Estimated by a model fitted to DFT

Calculations on a nearest-neighbor pair of an extra, interstitial K atom and Al in place of one Hf atom in monoclinic HfO2 (P21/c) with ML-predicted HSE06 yield a binding energy (positive if they attract) (between neutral defects) of 5.78 eV.